# Values estimated by a neural network

Within ML-DFT (r2SCAN), SrAl3Cr3Ir2Rh5 (Cm) is found to have a largest magnetic moment from the spin density integrated over an atomic sphere of 2.70 μ_B.
Within ML-DFT (r2SCAN), Hf9Si7O32 (I-42m) is found to have a net spin moment of 0.000 μB per atom.
SrCu2Ga (Pmmn) was studied in ML-DFT (r2SCAN), where its Drude plasma energy (maximum over directions) equals 5.91 eV.
Within ML-DFT (r2SCAN), ScBO3 (R-3c) is found to have a slope of Eg versus pressure of 23 meV/GPa.
Within ML-DFT (r2SCAN), Ca2Pd4SbSi3 (P-4m2) is found to have an absorptive part of the interband relative permittivity at 0.5 eV of 68.
Within ML-r2SCAN shifted to the HSE06 gap, ScSb(PO4)2(TeO4) (Cmce) is found to have a predicted absorption onset energy minus bandgap of 0.456 eV.
CuAuAl (P-6m2) was studied in ML-DFT (r2SCAN), where its absorptive part of the interband relative permittivity at 3 eV equals 12.0.
Within ML-DFT (r2SCAN), Nb5CuPd5Ru3Pt6 (P4/mmm) is found to have a Fermi-level spin polarization of 5 %.
Within ML-r2SCAN+rVV10 and r2SCAN, ordered Ca2HgTe1.5Se1.5 (Cc) is found to have a maximum e31,f of a clamped film of 0.51 C/m².
TiPt7Ga2 (I4/mmm) was studied in ML-DFT (r2SCAN), where its vF,rms equals 4.17 ×10⁵ m/s.
Within ML-DFT (r2SCAN), Re3CoOs (Ama2) is found to have an elastic constant C66 of 179.9 GPa.
Within ML-DFT (r2SCAN), Y6Zn2CO (Fm-3m) is found to have a vF,rms of 2.13 ×10⁵ m/s.
ZnAg36Ir3Au8 (Imma) was studied in ML-DFT (r2SCAN), where its percentage of solar radiation absorbed by an opaque slab equals 23.3 %.
Ce2S5 (Pbcn) was studied in ML-DFT (r2SCAN), where its r2SCAN-calculated gap in the absence of spin-orbit effects equals 0.50 eV.
Within ML-r2SCAN+rVV10 shifted to the HSE06 gap, LuOI (C2/m) is found to have a RI at 589 nm (along c) of 2.15.
LiTmO2 (I4_1/amd) was studied in ML-r2SCAN shifted to the HSE06 gap, where its long-wavelength Δn equals 0.0120.